Surrogate-model predictions for possibly hypothetical materials:

## LaScCr4Ga2O12 (R3)
ML-r2SCAN+U results
K: 209 GPa

## MnAl2GeIr2S9 (P2), at 300 K
ML-r2SCAN+rVV10 results
phonon thermal conductivity parallel to c: 8.3 W/mK

## monoclinic CaTiSnO5 (No. 15)
ML-HSE results
refraction index: 1.97

## monoclinic Pb2BiRuO6 (No. 14), at 300 K
ML-r²SCAN results
phonon thermal conductivity parallel to c: 1.13 W/mK